hexagonal LaNi2In3 [P63/mcm] by ML-r²SCAN => v_l 4.30 km/s
RuTaSe2 [P-4m2] by ML-r2SCAN+rVV10 => v_l 3.14 km/s
TaMn3Zn5Ga [I4/mmm] by ML-r²SCAN => v_l 4.70 km/s
triclinic Rb2PSe5 [P-1] by ML-r2SCAN+rVV10 => v_l 2.48 km/s
hexagonal Ra2Mn2Sb2O [P63/mmc] by ML-r2SCAN+rVV10 => v_l 3.58 km/s
monoclinic CeNd2Ag5Pt8Pb [P21] by ML-r²SCAN => v_l 3.68 km/s
triclinic C10H14B2Cl4N2O4Pd [P-1] by ML-r2SCAN+rVV10 => v_l 3.59 km/s
orthorhombic NbO2Ni5 [Cmcm] by ML-r²SCAN => v_l 5.63 km/s
orthorhombic Y2Co3 [Immm] by ML-r²SCAN => v_l 4.63 km/s
hexagonal AuAlMg2 [P-6m2] by ML-r2SCAN+rVV10 => v_l 4.66 km/s
orthorhombic SrMnFe6O2F14 [Cmc21] by ML-r2SCAN+U => v_l 5.65 km/s
rhombohedral CdTi4(PO4)6 [R-3] by ML-r²SCAN => v_l 7.53 km/s